Machine-learning estimates, not calculations

## Pnma Co2Si(001) on Fm-3m LaSe(100)
surrogate r2SCAN+rVV10 results
work of separation (WoS): 2.26 J m-2

## hexagonal Sr(10-11) on a tetragonal TaP(001) substrate
surrogate r2SCAN+rVV10 results
work of separation (WoS): 2.13 J m-2